Estimated by a model fitted to DFT

ML-estimated r²SCAN+rVV10 run on Im-3m W(110) on P-3m1 Ge2As2Te5(0001) (remark: this method failed a lab check: work of separation) finished: W_sep = 2 J/m2
ML-estimated r²SCAN+rVV10 run on film of P6₃/mmc Ti₂AlC(0001) on Pm3̄m Cu₃Au(111) finished: W_sep = 4.1 J/m2
ML-estimated r²SCAN+rVV10 run on Pnma PdGe(011) on Fm-3m ThP(100) finished: W_sep = 1.6 J/m2
ML-estimated r²SCAN+rVV10 run on film of Immm V₃B₄(001) on P3₁21 Te(101̄0) (remark: this method failed a lab check: work of separation) finished: W_sep = 3 J/m2
ML-estimated r²SCAN+rVV10 run on film of Fm3̄m PtIn₂(111) on P6₃/mmc Ti₂InN(0001) finished: W_sep = 3 J/m2
ML-estimated r²SCAN+rVV10 run on Ir(111) on Si-ended La2SiO5(010) (X1 oxyorthosilicate structure) (remark: this method failed a lab check: a work of adhesion's change between two substrates) finished: W_sep = 1.1 J/m2
ML-estimated r²SCAN+rVV10 run on film of Pm3̄m ScPt(110) on I4̄2d MgSiAs₂(110) (remark: this method failed a lab check: work of separation) finished: W_sep = 1.6 J/m2
ML-estimated r²SCAN+rVV10 run on film of Pm3̄m TiIr₃(100) on Fm3̄m Al(100) finished: W_sep = 6.6 J/m2
ML-estimated r²SCAN+rVV10 run on film of Pm3̄m SrHg(110) on Pm3̄m ZrRu(111) finished: W_sep = 2.3 J/m2
ML-estimated r²SCAN+rVV10 run on film of Fm3̄m AgCl(100) on I4̄2d CuPN₂(101) finished: W_sep = 1.4 J/m2
ML-estimated r²SCAN+rVV10 run on film of Fm3̄m Pt(111) on Pnnm Zr₂Se(010) finished: W_sep = 4.5 J/m2
ML-estimated r²SCAN+rVV10 run on Ni(111)/Re-terminated rhenium diboride-structured ReB₂(0001) interface (remark: this method has passed no lab check, and failed one on pairs that react) finished: W_sep = 5.2 J/m2
ML-estimated r²SCAN+rVV10 run on RuAl(110)/litharge-structured PbO(001) interface (remark: this method failed a lab check: a work of adhesion's change between two substrates) finished: W_sep = 1 J/m2
ML-estimated r²SCAN+rVV10 run on film of R3̄c LaAlO₃(0001) on P6̄m2 InSe(0001) finished: W_sep = 0.3 J/m2
ML-estimated r²SCAN+rVV10 run on P-3m1 SrMg2Sb2(10-11) on R-3c TeO3(0001) finished: W_sep = 3.4 J/m2
ML-estimated r²SCAN+rVV10 run on Cmcm HfSi2(010) on Fm-3m Pd(110) finished: W_sep = 4.6 J/m2
ML-estimated r²SCAN+rVV10 run on I-42m Zr3GeO8(001) on P213 RuGe(110) finished: W_sep = 0.8 J/m2
ML-estimated r²SCAN+rVV10 run on film of Fm3̄m Co₂MnGe(100) on Cmce Ga(111) finished: W_sep = 3.5 J/m2
ML-estimated r²SCAN+rVV10 run on film of P6/mmm HfB₂(101̄1) on R3̄m Y₂C(0001) finished: W_sep = 2.8 J/m2
ML-estimated r²SCAN+rVV10 run on film of Im3̄m Li(110) on R3̄m MoB₂(101̄1) finished: W_sep = 3.2 J/m2
ML-estimated r²SCAN+rVV10 run on Pd(111)/N-terminated TaN(0001) (tungsten carbide type) interface (remark: this method has passed no lab check, and failed one on pairs that react) finished: W_sep = 2.5 J/m2
ML-estimated r²SCAN+rVV10 run on film of Pm3̄m PdCu₃(110) on Cmcm HfSi₂(021) finished: W_sep = 3.3 J/m2
ML-estimated r²SCAN+rVV10 run on Au(001)/W5Si3-structured Mo₅Si₃(101) interface (remark: this method has passed no lab check, and failed one on pairs that react) finished: W_sep = 2.9 J/m2
ML-estimated r²SCAN+rVV10 run on film of P4/mmm MnIr(112) on P4₂/mnm MgF₂(110) (remark: this method failed a lab check: work of separation) finished: W_sep = 0.7 J/m2
ML-estimated r²SCAN+rVV10 run on film of I4/m Ti₄O₅(100) on R3̄m RbHoS₂(112̄0) (remark: this method failed a lab check: work of separation) finished: W_sep = 1.3 J/m2
ML-estimated r²SCAN+rVV10 run on film of R3̄m NaErS₂(0001) on P3̄m1 Pd₃P₂S₈(0001) finished: W_sep = 0.3 J/m2
ML-estimated r²SCAN+rVV10 run on R-3m TlSbTe2(0001) on R-3m KDyS2(0001) finished: W_sep = 0.5 J/m2
ML-estimated r²SCAN+rVV10 run on film of R3̄m RbSmS₂(101̄4) on P2₁/c Mg₃P₂O₈(011) finished: W_sep = 0.4 J/m2
ML-estimated r²SCAN+rVV10 run on film of Pnma SrCaGe(001) on P4/nmm LaOF(101) finished: W_sep = 0.7 J/m2
ML-estimated r²SCAN+rVV10 run on film of Pmmn RuB₂(001) on Ibam SiS₂(010) (remark: this method failed a lab check: work of separation) finished: W_sep = 0.9 J/m2
ML-estimated r²SCAN+rVV10 run on film of Fm3̄m ZrB₁₂(110) on P4₂/mnm V₈N(100) finished: W_sep = 6.1 J/m2
ML-estimated r²SCAN+rVV10 run on film of Fm3̄m Xe(111) on P6₃/m Si₃N₄(101̄0) finished: W_sep = 0.2 J/m2